Approximate values from a learned model for real and hypothetical materials (not calculations).

[ML-r2SCAN+rVV10] Y8Ir3SbTe3 in R-3m: predicted Eg = 0.00 eV
[ML-HSE06] Ag2CdGeTe2Se2 in C2, In on Cd's site (remark: further charges may be stable): (+/0) level relative to the valence band maximum = 0.79 eV